Within ML-r²SCAN+rVV10 shifted to the HSE06 gap, CsInCl2F2 (P4/mmm) is found to have an index of refraction along c at a wavelength of 589 nm of 1.68. Within ML-r²SCAN, Mg₃Te₅Mo₃Se₂S (P4bm) is found to have a longitudinal elastic wave velocity (vl) of 3.51 km/s. Within ML-r²SCAN, RhZr₃Si₂ (P4/mmm) is found to have a reflectance at a wavelength of 650 nm of 58.5 %. Within ML-r²SCAN, Zr2MoAl (P4/mmm) is found to have a spontaneous magnetization of 0.042 T. Bi₂Ca₄Se (I-42d) was studied in ML-r²SCAN+rVV10, where its calculated density equals 5.26 g/cc. Within ML-r²SCAN+rVV10, the P6₃/mmc SrIn₂P₂(0001)/P-3m1 SrZn₂P₂(0001) interface is found to have an interface dipole Δ of 0.03 eV. Within ML-r²SCAN, InSi (P6₃mc) is found to have a Young modulus of 68 GPa. Within ML-r²SCAN, Pd6SiSb (Pm-3m) is found to have a Debye temp. of 301 K. Within ML-r²SCAN+rVV10, Ba2MgPd2 (R-3m) is found to have a net spin moment of 0.003 μ_B/atom. Sc₄AsTe₃ (Cmmm) was studied in ML-r²SCAN+rVV10, where its hydrostatic bulk modulus equals 73 GPa. Within ML-r²SCAN, InCa₇N₄ (Pbam) is found to have an imaginary part of the interband dielectric function at 0.5 eV of 4.07. CdSrAs₂O₇ (P-1) (at 300 K) was studied in ML-r²SCAN+U, where its cutoff frequency for 50% of the phonon heat transport equals 46.3 cm-1. ordered Sr₀.₅Ca₀.₅O (Pnma) was studied in ML-r²SCAN, where its vibrational free energy at 50 K equals 48.6 meV atom⁻¹. BaNb₂O₁₁P₂ (R-3c) was studied in ML-r²SCAN, where its electron effective mass in the ab plane equals 1.76 m0. ordered ScGa₁.₅Al₀.₅ (Fmmm) was studied in ML-r²SCAN, where its imaginary relative permittivity (2nk) at 633 nm equals 22.8. Within ML-r²SCAN+rVV10, C₄H₄BrN₂InO₃ (C2/c) is found to have a maximum longitudinal phonon frequency at the Gamma point of 3441 cm-1.